Estimates, from a fitted model

Table. ML-estimated formation enthalpy per atom [eV/atom].
Rb2Mo3O10, -2.09
KDyF4, -4.00
O8SiTb4, -3.77
ClISr, -2.44
PdTa, -0.34
GaPd3, -0.51
CuI2 (copper(II) iodide), -0.23
Ce0.77Nd0.23O1.925 (Fm-3m), -3.79
As2K (P6/mmm), -0.40
LiAlCdCl6, -1.76
BeO16Se5Sn2, -1.28
MgN2 (Pa-3), -0.31
Be2HfO4, -3.41
Cd8Gd2Ge3S17, -0.94
Tm0.96Te0.9Se0.1, -1.59
Cs6Gd2S5O13, -2.23
Ge2Zr3, -0.92
La0.9Ce0.1P3O9, -2.87
CeGeO4 (cerium(IV) germanate), -2.84
Na3NdP2, -0.89
F2Hf, -3.06
Sb4Sr3Tl2, -0.72
HfSeSn, -0.94
Mg0.25Co0.75HF, -1.48
Rh3Si4, -0.65
IBr3, -0.16
Rb2Se9V2, -0.73
Ba0.72Sr0.28O, -2.90
KN6 (Pnma), 0.25
Cd3I8Ni, -0.55
BaSi3, -0.35
GdSi2W, -0.58